Rough figures, taken from calculations and perturbed at random

CuAu-I ordered InGaAs2, Si_In-Zn_Ga complex, an ordered alloy
functional: approximate HSE06
neutral complex dissociation energy: 0.69 eV

SiGe, ordered as zinc blende (the real alloy is random), C_Si-V_Si complex
functional: approximate HSE06
remark: C_Si–v_Si(+2) can rearrange into a lower defect; C_Si–v_Si can rearrange into a lower defect; at or just beyond a band edge in HSE06
transition level below conduction band (+2/+1): 1.09 eV